Please note that all values here are machine-learned estimates of the indicated method's results, not actual calculations or measurements. Some random noise has been added.

The value we adopt for the estimated HSE06 binding energy (drop in energy from two distant neutral defects to one neutral pair) of the nearest-neighbour pair of B at an interstitial site and Y occupying one Zn site in ZnSe is about 1.4 eV.
Note that the estimated HSE06 pair binding energy for La substituting for Ga directly beside Al at a site normally held by Ga in Ga2O3 (C2/m) (remark: all defects neutral) is 0.89 eV.
For the first-neighbour pair formed by the B interstitial and the O_i defect in AlN, estimated HSE06 gives the neutral complex binding energy as 4.7 eV.
With exchange and correlation described by estimated HSE06, the pair dissociation energy (energy needed to split the neutral pair into isolated neutral defects) for the Na-on-Cu substitution directly beside Hf at an interstitial site in cuprite Cu2O is 1.16 eV.
Method: estimated HSE06; property: complex binding energy (sum of the two neutral formation energies minus that of the neutral pair); structure: the nearest-neighbour pair of the C-on-S substitution and one Bi atom in place of a host S atom in monolayer WS2; value: 0.8 eV.
Method: estimated HSE06; property: pair binding energy; structure: the Ag-on-Zn substitution and the vanadium interstitial side by side in ZnTe (F-43m) (remark: all defects neutral); value: 2.4 eV.
With the estimated HSE06 functional, the pairwise binding energy for P at a site normally held by F as a nearest neighbour of a vacancy left by a missing F atom in CaF2 (Fm-3m) (remark: all defects neutral) works out to 3.2 eV.
Estimated HSE06 predicts the binding energy (energy released when two neutral defects form a neutral pair) for the nearest-neighbour configuration of the Fe_W substitutional defect and an extra Mo atom on the monolayer in monolayer WS2 to be 3.5 eV.
